# Estimates from a network trained on simulations for materials that may not exist (not first-principles results)

face-centered cubic gold, dilute S impurity by ML-r2SCAN → solution energy E$_{sol}$ (elemental solute reference) 1.44 eV
body-centered cubic vanadium, dilute Mo impurity by ML-r2SCAN → solution energy E$_{sol}$ (elemental solute reference) -0.25 eV
body-centered cubic tantalum, dilute Mg impurity by ML-r2SCAN → solution energy E$_{sol}$ (elemental solute reference) 1.17 eV
tin (space group R$\bar{3}$m, #166), dilute Zr impurity by ML-r2SCAN+rVV10 → solution energy E$_{sol}$ (elemental solute reference) 1.07 eV
fcc copper, dilute Sn impurity by ML-r2SCAN → solution energy E$_{sol}$ (elemental solute reference) 0.53 eV
bcc molybdenum, dilute Mn impurity by ML-r2SCAN → solution energy E$_{sol}$ (elemental solute reference) 0.24 eV
ruthenium (space group P6$_3$/mmc, #194), dilute Hf impurity by ML-r2SCAN → solution energy E$_{sol}$ (elemental solute reference) -0.52 eV
W (space group Pm-3n), dilute Mo solute by ML-r2SCAN → solution energy E$_{sol}$ (elemental solute reference) 0.04 eV
lanthanum (space group P6/mmm, #191), dilute Si impurity by ML-r2SCAN → solution energy E$_{sol}$ (elemental solute reference) -1.07 eV
iron (space group Fm$\bar{3}$m, #225), dilute Mg impurity by ML-r2SCAN → solution energy E$_{sol}$ (elemental solute reference) 1.11 eV
fcc silver, dilute As impurity by ML-r2SCAN → solution energy E$_{sol}$ (elemental solute reference) 0.39 eV